ML estimates for possibly hypothetical materials (not simulated directly):

1. Pd9Ga2 in Pnma: ML-DFT-r2SCAN D(E_F) 0.543 per eV per atom
2. SrPtBi2 in C2/m: ML-r2SCAN+rVV10 D(E_F) 0.385 per eV per atom
3. Y4Pd12Sn in Im-3m: ML-DFT-r2SCAN D(E_F) 0.208 per eV per atom
4. La3Sc3Ta3Au2C8 in P-3: ML-DFT-r2SCAN D(E_F) 0.366 per eV per atom
5. BiRh2O5 in Pnma: ML-DFT-r2SCAN D(E_F) 0.377 per eV per atom
6. Cs2Al3Zn18Ir4 in P1: ML-DFT-r2SCAN D(E_F) 0.304 per eV per atom
7. Ru4BiAg in P4/mmm: ML-DFT-r2SCAN D(E_F) 0.75 per eV per atom
8. EuCo2As2 in I4/mmm: ML-DFT-r2SCAN D(E_F) 0.575 per eV per atom
9. Ba2ScZn2Sn2Au3 in P1: ML-DFT-r2SCAN D(E_F) 0.382 per eV per atom
10. MgAu3Al4 in P4/mmm: ML-DFT-r2SCAN D(E_F) 0.299 per eV per atom
11. Y2HfCu4Ga4 in Immm: ML-DFT-r2SCAN D(E_F) 0.494 per eV per atom
12. C10H10AuN2O2Te8 in P2_1/c: ML-r2SCAN+rVV10 D(E_F) 0.092 per eV per atom
13. CaPt6B4 in P-3m1: ML-DFT-r2SCAN D(E_F) 0.275 per eV per atom
14. Ta3CrW44 in P-6m2: ML-DFT-r2SCAN D(E_F) 0.355 per eV per atom
15. Fe4Te3In in I4/mmm: ML-DFT-r2SCAN D(E_F) 0.448 per eV per atom
16. HfSc2Ge4Rh11 in P2/m: ML-DFT-r2SCAN D(E_F) 0.518 per eV per atom